Gd2FeCrO6 (P-1) was studied in ML-r2SCAN+U shifted to the HSE06 gap, where its refractive index at 589 nm equals 2.3.
monoclinic lanthanum rhenium oxide (La$_4$Re$_4$O$_{11}$) (Pm) was studied in ML-r2SCAN shifted to the HSE06 gap, where its refractive index at 589 nm equals 3.2.
Within ML-r2SCAN+rVV10 shifted to the HSE06 gap, rhombohedral strontium lead chloride (Sr$_2$PbCl$_6$) (R$\bar{3}$m) is found to have a refractive index at 589 nm of 1.9.
Within ML-r2SCAN+U shifted to the HSE06 gap, YScW2O8 (P2/c) is found to have a refractive index at 589 nm of 2.4.